crystal	symmetry	system	method	remark	result
MgCdZn₂Te₄	I4̄2m	Li on the Zn site (Li_Zn)	ML-HSE	further charges may be stable	acceptor ionization energy (0/-) 0.07 eV
BeTiN2	Pna21	interstitial K	an ML model of the study of a defect (r2SCAN, against HSE06's band edges)	further charges may be stable	defect formation energy at mid-gap under the most favorable growth conditions 6.69 eV
Ca2BiO2(AsO4)	Cmc21	N on O's site, in the growth that favours it most	ML-r2SCAN with HSE06 band edges	further charges may be stable	defect formation enthalpy with the Fermi energy at midgap 2.60 eV
Fm3̄m CaF₂(110) on an I4/mmm Ba₂PbO₄(101) substrate	-	-	ML-r2SCAN+rVV10	this method failed a lab check	work of separation 0.97 J m-2
Mn2SiGe3W3O18	Pmmn	-	ML-r2SCAN+U	-	effective mass of electrons 2.61 m₀
Hf8Nb3Ta5Al12	P6mm	-	ML-r2SCAN, quasi-harmonic to first order	-	r²SCAN orientation-averaged coefficient of linear thermal expansion at 300 K 7.1 10⁻⁶/K
CuPuO₂	R3̄m	-	ML-r2SCAN+U	-	modulus of elasticity in shear 29.1 GPa
amorphous As31Ge9Sb9Te46Se5	-	-	ML-r2SCAN+D3	a learned potential made the glass	form. energy 0.08 eV per atom